Estimated by a model fitted to DFT

## C15 ZrW2(100)/L12 NbIr3(100) interface
estimated r2SCAN+rVV10 results
work of interfacial separation: 6.29 J/m2

## C15 YNi2(110)/rhombohedral B(01-12) interface
estimated r2SCAN+rVV10 results
remark: this method failed a lab check: work of separation
work of interfacial separation: 4.26 J/m2

## cubic LaCd(100)/cubic ZnSe(110) interface
estimated r2SCAN+rVV10 results
remark: this method failed a lab check: work of separation
work of interfacial separation: 1.66 J/m2

## cubic ScS(100)/rhombohedral Bi2Se3(0001) interface
estimated r2SCAN+rVV10 results
remark: this method failed a lab check: work of separation
work of interfacial separation: 0.7 J/m2

## scheelite CaWO4(001)/tetragonal SrWO4(001) interface
estimated r2SCAN+rVV10 results
work of interfacial separation: 1.46 J/m2

## CsCl-type TbZn(111)/orthorhombic RuP2(101) interface
estimated r2SCAN+rVV10 results
remark: this method failed a lab check: work of separation
work of interfacial separation: 3.28 J/m2

## Fm-3m NaCl(110) on I-42d AgAlS2(103)
estimated r2SCAN+rVV10 results
work of interfacial separation: 0.5 J/m2

## β-Mn-type Mo3Al2C(100)/cubic HfC(100) interface
estimated r2SCAN+rVV10 results
work of interfacial separation: 3.43 J/m2

## Fm-3m ScSb(100) on I41/amd Sn(100)
estimated r2SCAN+rVV10 results
work of interfacial separation: 0.79 J/m2

## tetragonal Fe2B(001)/hexagonal Zn(0001) interface
estimated r2SCAN+rVV10 results
work of interfacial separation: 3.12 J/m2

## orthorhombic Sn2S3(001)/orthorhombic GeSe(100) interface
estimated r2SCAN+rVV10 results
work of interfacial separation: 0.29 J/m2

## hexagonal AuSn(10-10)/orthorhombic Cu3Sn(001) interface
estimated r2SCAN+rVV10 results
work of interfacial separation: 1.87 J/m2